# Properties predicted by machine learning for real and hypothetical materials

When F-43m GaP(100) on Fdd2 Ag2O3(010) is calculated with ML-r2SCAN+rVV10 with HSE06 band edges, the valence offset (film less substrate) is 1.00 eV.

We ran ML-r2SCAN with HSE06 band edges on Cl_i in CdRb6Cl8 [No. 225] (under the most favorable growth conditions for the defect) (remark: further charges may be stable) and found that its formation energy with Fermi level in mid gap is 1.18 eV.

When amorphous Ge53Au47 oxynitride with 32% N is calculated with ML-r2SCAN+rVV10 (remark: a learned potential made the glass), the Young's modulus is 66 GPa.

We ran ML-r²SCAN on LiBe3BO5 [Pmn21] and found that its electronic permittivity by r2SCAN is 2.88.

When orthorhombic Cu3Sn (100) deposited on trigonal SiO2 (01-11) is calculated with ML-r2SCAN+rVV10 (remark: this method failed a lab check), the work of separation is 0.97 J/m².

We ran ML-PBEsol on ZnCoLa3 [No. 12] and found that its resistivity at 300 K is 169 μΩ cm.

When a Pd3Au gate electrode on amorphous HfO2, with 4.5 O/nm² at the interface is calculated with ML-r²SCAN (remark: a learned potential made the glass; this method failed a lab check), the effective work function is 5.99 eV.

We ran ML-HSE06 on N on O's site in MgO2 [P3] (remark: further charges may be stable) and found that its transition level above valence band (0/-1) is 3.26 eV.

We ran ML-r²SCAN on amorphous 66.7HfO2–33.3Ga2O3 (mol%) (remark: a learned potential made the glass) and found that its static dielectric constant is 15.2.

We ran ML-r²SCAN on Ca2SeN(0 0 1) surface [No. 63] and found that its work function is 3.45 eV.

When YSrOP [No. 57] is calculated with ML-r²SCAN, the mean electron effective mass is 0.55 electron masses.

When an Ir2P/AlAs (001) Schottky junction is calculated with ML-r²SCAN, the interface energy is 0.74 J/m².